Properties predicted by machine learning for known or invented materials:

ML-HSE run on RbEu(SO4)2 in No. 2 finished: predicted bandgap energy = 2.68 eV
ML-HSE run on Ti3CSe3 in P21/m finished: predicted bandgap energy = 0.00 eV
ML-HSE run on CsTl7Cu16S16 in No. 74 finished: predicted bandgap energy = 0.70 eV
ML-HSE run on Ba3NF3 in P21/m finished: predicted bandgap energy = 2.14 eV
ML-HSE run on Ba12GeBi6P4 in No. 14 finished: predicted bandgap energy = 0.77 eV
ML-HSE run on Ba2IrRuO6 in No. 48 finished: predicted bandgap energy = 1.02 eV
ML-HSE run on RbKUI6 in No. 163 finished: predicted bandgap energy = 2.64 eV
ML-HSE run on Ba3CaPr2Cu6O13 in P212121 (remark: 4f levels left out) finished: predicted bandgap energy = 2.70 eV
ML-HSE run on KTi2Cl6 in No. 12 finished: predicted bandgap energy = 0.91 eV
ML-HSE run on LaSc3Se4 in No. 194 finished: predicted bandgap energy = 0.00 eV
ML-HSE run on Pd2HgSiTe3Se in No. 8 finished: predicted bandgap energy = 0.00 eV
ML-HSE run on LiRaRhF6 in No. 149 finished: predicted bandgap energy = 4.72 eV
ML-G0W0 with spin-orbit coupling run on Ca3IrAsH5 in No. 174 finished: predicted bandgap energy = 1.83 eV
ML-HSE run on Ba2SrS3 in P-3m1 finished: predicted bandgap energy = 3.16 eV
ML-HSE run on Zr4Ti8As3S in No. 86 finished: predicted bandgap energy = 0.00 eV
ML-HSE run on Cu8Al7RuO16 in No. 1 finished: predicted bandgap energy = 1.38 eV